These calculated values have been blurred a little, so none is exact

With approximate DFT-HSE06, we obtain for F on O's site next to interstitial O in cubic Y2O3 (space group Ia-3) (remark: the host may rearrange around F_O–O_i(+2); the host may rearrange around F_O–O_i(+1)) a (+/2+) charge transition level above the VBM of 0.74 eV.
With approximate DFT-r2SCAN, we obtain for diffusion of silicon-site tellurium via silicon vacancies in 3C-silicon carbide (space group No. 216) (charge state +1, unpaired electrons: 1) a migration barrier in all three dimensions of 5.42 eV.
Calculations on diffusion of nitrogen-site arsenic via nitrogen vacancies in wurtzite gallium nitride (space group No. 186) (charge state +1) with approximate DFT-r2SCAN yield a migration barrier in all three dimensions of 4.24 eV.
Calculations on the Al_Si-Ge_Si complex in alpha-quartz silica with approximate DFT-HSE06 yield a pairing energy (energy cost of separating the pair) for Al_Si^{•} + Ge_Si^{×} -> (Al_Si–Ge_Si)^{•} of 0.27 eV.
With approximate DFT-r2SCAN, we obtain for diffusion of hafnium-site zirconium via hafnium vacancies in monoclinic hafnia (space group No. 14) (charge state -4) a ΔE_m ([0 0 1] direction) of 3.91 eV.
With approximate DFT-HSE06, we obtain for the Mg_Ti-H_i complex in anatase (titanium dioxide) a pairing energy (energy cost of separating the pair) for Mg_Ti′′ + H_i^{•} -> (Mg_Ti–H_i)′ of 0.41 eV.
Calculations on B migration by the interstitial mechanism in TiN (space group Fm-3m) (rock-salt) with approximate DFT-r2SCAN yield a migration barrier in all three dimensions of 0.82 eV.
With approximate DFT-HSE06, we obtain for N on Si's site next to interstitial F in diamond cubic Si (space group Fd-3m) a pairing energy (energy cost of separating the pair) for neutral defects of 2.4 eV.